# ML estimates for real and hypothetical materials (not simulated directly)

crystal; space group; system; theory; remark; result
Sn3SbAs; P21/m; -; ML-r²SCAN+rVV10; -; estimated energy band gap 0.00 eV
amorphous Si74Ba15Y11 oxynitride with 35% N; -; -; ML-r²SCAN+rVV10; a learned potential made the glass; formation energy -2.43 eV atom⁻¹
amorphous La72Al15Zr13 oxynitride with 18% N; -; -; ML-r²SCAN with HSE06's shift; "a learned potential made the glass; this method failed a lab check"; estimated Tauc-plot optical bandgap 3.50 eV
C12H17AlK4O18; P-1; -; ML-hybrid DFT (HSE06); -; estimated energy band gap 6.08 eV
ScAl3/CdSe(000-1) contact; -; -; ML-DFT (r2SCAN); -; interfacial energy γ -0.25 J m⁻²
Cd8Mg2Ba2S13; P3m1; -; ML-DFT (r2SCAN); -; electronic part of the relative permittivity at the r²SCAN level 5.42
Ge5Si11; Cm; substitutional antimony impurity at the germanium site, in the growth regime where the defect forms most readily; ML-r²SCAN with HSE06 band edges; further charges may be stable; midgap formation energy 0.73 eV
Ni2V3HfSrO12; R-3m; -; ML-hybrid DFT (HSE06); -; estimated energy band gap 0.18 eV
CrY3Mg2S8; R-3m; absolute temperature 300 K; ML-DFT (r2SCAN); -; κ_lat without phonon-isotope scattering 9.0 W m⁻¹ K⁻¹
TiMg2O4; R-3; neutral oxygen vacancy, O-rich conditions; ML-DFT (r2SCAN); -; defect formation energy 6.52 eV
monolayer PtS2 supported on AuIn2(111); -; -; ML-r²SCAN+rVV10 with HSE06 band edges; this method failed a lab check; Schottky barrier to the conduction band 0.81 eV
amorphous As34Sb18Si5Se43; -; -; ML-r²SCAN+rVV10; a learned potential made the glass; Young modulus 18.7 GPa
Sr2RbSbBr2; P-6m2; -; ML-DFT (r2SCAN); -; E_f -1.76 eV atom⁻¹
TlZr5Hf6C2; Pm-3m; -; ML-DFT (r2SCAN); -; plasma energy ħω_p 2.99 eV
Sb2Se3(100)/YCuS2(100) stack, coincidence cell 2; -; -; ML-r²SCAN+rVV10 with HSE06 band edges; -; valence-band edge of Sb2Se3 above that of YCuS2 0.10 eV
CsN3(110)/Ge(110) stack; -; -; ML-r²SCAN+rVV10 with HSE06 band edges; -; valence-band edge of CsN3 above that of Ge -1.41 eV
melt-quenched amorphous indium silicon tin oxide (Si/(In+Si+Sn) = 0.17, Sn/(In+Si+Sn) = 0.12); -; -; ML-r²SCAN+rVV10; a learned potential made the glass; Young modulus 102 GPa
MgSiN2(100) with a Ta(110) overlayer; -; -; ML-r²SCAN+rVV10; this method failed a lab check; interfacial cleavage energy 2.89 J m⁻²
AgGa6Na2Te6As3; P-1; -; ML-r²SCAN and r²SCAN+rVV10; -; static relative permittivity 13.9
U2SrO6; Cmcm; -; ML-DFT (r2SCAN); -; orientation-averaged linear expansion coefficient α(300 K) 7.8 ×10⁻⁶ K⁻¹
BPO4; I-4; substitutional chlorine impurity at the oxygen site; ML-hybrid DFT (HSE06); further charges may be stable; (+/0) CTL above the VBM 5.73 eV
Pd; -; dilute solid solution of bismuth; ML-DFT (r2SCAN); -; solution enthalpy referenced to the pure solute element -0.96 eV
GaCuCa2; P4/mmm; -; ML-DFT (r2SCAN); -; G 25.0 GPa
amorphous Al52Lu29Si12Ba7 oxide; -; -; ML-r²SCAN with HSE06's shift; "a learned potential made the glass; this method failed a lab check"; estimated Tauc-plot optical bandgap 5.71 eV